Estimates from a network trained on simulations for known or invented materials:

When a film of F-43m ThNiSn (110) on I-42d ZnSnSb2 (101) is calculated with ML-r²SCAN+rVV10 with HSE06 band edges, the valence band offset of the film with respect to the substrate is -0.20 eV. When a film of P-4m2 InGaAs2 (112) [zincblende (110)] on F-43m ZnTe (110) is calculated with ML-r²SCAN+rVV10 with HSE06 band edges, the valence band offset of the film with respect to the substrate is 0.33 eV. We ran ML-r²SCAN+rVV10 with HSE06 band edges on a film of Fm-3m Mg2Si (110) on Fd-3m Si (111) and found that its valence band offset of the film with respect to the substrate is 0.16 eV. We ran ML-r²SCAN+rVV10 with HSE06 band edges on a film of Fm-3m PbS (110) on Cc Cu2GeSe3 (010) and found that its valence band offset of the film with respect to the substrate is -0.19 eV. We ran ML-r²SCAN+rVV10 with HSE06 band edges on a film of P-4m2 AlGaAs2 (112) [zincblende (110)] on Fddd Sc2S3 (001) and found that its valence band offset of the film with respect to the substrate is 1.23 eV. When a film of Pm-3m ScF3 (110) on F-43m InSb (110) is calculated with ML-r²SCAN+rVV10 with HSE06 band edges, the valence band offset of the film with respect to the substrate is -6.57 eV. We ran ML-r²SCAN+rVV10 with HSE06 band edges on a film of Pnma LaGaO3 (110) on I-42d CuGaS2 (101) and found that its valence band offset of the film with respect to the substrate is -2.56 eV. We ran ML-r²SCAN+rVV10 with HSE06 band edges on a film of Fm-3m SrS (100) on P43212 Y2Ge2O7 (001) and found that its valence band offset of the film with respect to the substrate is 2.73 eV. We ran ML-r²SCAN+rVV10 with HSE06 band edges on Cmce LaOS(201) on Pm-3m PbTiO3(110) and found that its valence band offset of the film with respect to the substrate is 1.53 eV. When P-3m1 La2O3(0001) on P3121 BaZnO2(01-12) is calculated with ML-r²SCAN+rVV10 with HSE06 band edges, the valence band offset of the film with respect to the substrate is -0.32 eV. We ran ML-r²SCAN+rVV10 with HSE06 band edges on a film of Fd-3m MgSc2S4 (100) on Fd-3m Si (100) and found that its valence band offset of the film with respect to the substrate is -1.57 eV. We ran ML-r²SCAN+rVV10 with HSE06 band edges on Pnnm RuAs2(010) on P-3m1 SnS2(0001) and found that its valence band offset of the film with respect to the substrate is 1.02 eV. When a film of F-43m ThNiSn (110) on Fm-3m AgCl (100) is calculated with ML-r²SCAN+rVV10 with HSE06 band edges, the valence band offset of the film with respect to the substrate is 1.70 eV. When a film of F-43m CuI (100) on Pnma Cs2S (100) is calculated with ML-r²SCAN+rVV10 with HSE06 band edges, the valence band offset of the film with respect to the substrate is -0.33 eV. We ran ML-r²SCAN+rVV10 with HSE06 band edges on a film of Pnma NaMgF3 (101) on R-3m RbDyO2 (0001) (remark: 4f levels left out) and found that its valence band offset of the film with respect to the substrate is -6.87 eV. When Fm-3m LiI(110) on Cmce LaOS(201) is calculated with ML-r²SCAN+rVV10 with HSE06 band edges, the valence band offset of the film with respect to the substrate is -1.20 eV.